A fitted model's guesses for materials that may not exist (not simulated directly).

Calculations on Cd4Te3S (space group R3m) (temperature: 300 K) with ML-r²SCAN+rVV10 yield a frequency ω at which the normalized cumulative κL reaches 90% of 59.6 cm^-1.
With ML-r2SCAN, we obtain for SrNb4O11 (space group P6322) (at 300 K) a frequency ω at which the normalized cumulative κL reaches 90% of 288 cm^-1.
With ML-r²SCAN+rVV10, we obtain for RbAgClF (space group P1) (temperature: 300 K) a frequency ω at which the normalized cumulative κL reaches 90% of 110 cm^-1.
With ML-r2SCAN, we obtain for YInO3 (space group R3c) (at 300 K) a frequency ω at which the normalized cumulative κL reaches 90% of 146 cm^-1.